Surrogate-model predictions

* 4H-SiC, interstitial fluorine beside an aluminum atom occupying a silicon site: ML-estimated HSE06 reaction energy gain for Al_Si(-1) + F_i(-1) → Al_Si–F_i(-2) -0.27 eV
* baddeleyite-type HfO2, complex of an extra, interstitial H atom and a Li_i interstitial: ML-estimated HSE06 binding energy associated with H_i(+1) + Li_i(+1) → H_i–Li_i(+2) -0.09 eV